Estimates, from a fitted model

Columns: ML-estimated highest phonon frequency [cm⁻¹]; ML-estimated rigidity [GPa]
CrNiS4 is 465, 55
TlAuS3 is 397, 13.0
FeCoC2N3F5 is 1695, 18.5
DyTlPt is 166, 34.6
BiTeO₄F is 806, 42.0
Sb2O is 396, 25.3
As₁.₄₅Sb₀.₅₅O₃ is 824, 15.7
CsFe₂Br₅ is 252, 7.3